Rough figures, taken from calculations and perturbed at random.

Entry for Hf on La's site next to Si on La's site in hexagonal La2O3 (P-3m1) (remark: the host may rearrange around Hf_La–Si_La(0)): approximate PBE0 (2+/0) defect level above the top of the valence band = 4.92 eV.
For Ta_Hf-Si_Hf in ferroelectric orthorhombic hafnium dioxide, the (-/2-) defect level above the top of the valence band at the approximate HSE level of theory is about 5.35 eV.
For S_O-C_O in beta-gallia (remark: at or just beyond a band edge in HSE06), approximate PBE0 gives the (0/2-) defect level above the top of the valence band as about 4.9 eV.
Modelling N_O-Hf_La in A-lanthanum(III) oxide (remark: the host may rearrange around Hf_La–N_O(+6); Hf_La–N_O(+6) may not be converged; Hf_La–N_O(+5) may not be converged) with approximate PBE0, one finds that the (6+/5+) defect level above the top of the valence band is 1.29 eV.
Within approximate PBE0, the (+/-) defect level above the top of the valence band for Sr_Hf-F_O in orthorhombic hafnium dioxide (HfO2) (Pca21) (remark: the host may rearrange around F_O–Sr_Hf(+1)) comes to 1.51 eV.
The (2-/3-) defect level above the top of the valence band for V_Ga-Al_Ga in wurtzite gallium(III) nitride (P63mc), according to approximate r²SCAN, is 2.09 eV.
The short answer is that the approximate r²SCAN (2-/3-) defect level above the top of the valence band for a vacancy of Zn next to a vacancy of Zn in zinc-blende ZnS (F-43m) (remark: v_Zn–v_Zn can rearrange into a lower defect) is 1.70 eV.
The table lists the approximate PBE0 (-/2-) defect level above the top of the valence band for Si_Zr-Nb_Zr in monoclinic zirconium oxide (remark: some electrons of Nb_Zr–Si_Zr(-2) may be the host's own) as about 5.36 eV.
The approximate HSE result for the acceptor ionization energy (0/-) of V_O-Hf_Al in sapphire (aluminium oxide) is about 6.77 eV.
With the approximate PBE0 functional, the (-/2-) defect level above the top of the valence band for S_O-Nb_Hf in monoclinic hafnium dioxide (remark: some electrons of Nb_Hf–S_O(-2) may be the host's own; a level of Nb_Hf–S_O may be missing) works out to 6.23 eV.
In the approximate HSE description of V_O-Ba_Hf in m-hafnium dioxide, the (2-/3-) defect level above the top of the valence band is about 5.74 eV.
System: V_Ga-Li_Zn in monoclinic indium gallium zinc oxide (InGaZnO4) (P2/m, compositionally ordered alloy) (remark: Li_Zn–v_Ga(0) can rearrange into a lower defect; the host may rearrange around Li_Zn–v_Ga(-1); Li_Zn–v_Ga can rearrange into a lower defect); functional: approximate HSE; acceptor ionization energy (0/-): 0.8 eV.
Question: For V_O-C_O in monoclinic ordered Hf0.5Zr0.5O2 (Pc, compositionally ordered alloy) (remark: the host may rearrange around C_O–v_O(+6); C_O–v_O(+6) may not be converged), what is the (6+/3+) defect level above the top of the valence band in approximate r²SCAN? Answer: 1.83 eV.
If approximate r²SCAN is used for Fe_Ga-C_O in monoclinic gallia, the resulting (3+/+) defect level above the top of the valence band is 0.9 eV.
The short answer is that the approximate r²SCAN (-/3-) defect level above the top of the valence band for V_O-Mg_Al in sapphire (aluminium oxide) (remark: at or just beyond a band edge in HSE06) is about 7.7 eV.
With approximate r²SCAN, the (2+/+) defect level above the top of the valence band for W_Hf-Sc_Hf in monoclinic ordered Hf0.5Zr0.5O2 (Pc, compositionally ordered alloy) is -0.14 eV.
